β-Al0.25In0.5Ga1.25O3/β-AlGaO3 on β-Al0.5Ga1.5O3(−201); an ML model of a dielectric-dependent hybrid+SOC (remark: this method failed a lab check); conduction band lineup (second layer measured from the first layer): 1.0 eV
Nd2Zr3Zn3 (space group C2/m); ML-DFT (r2SCAN); formation energy per atom: -0.2 eV per atom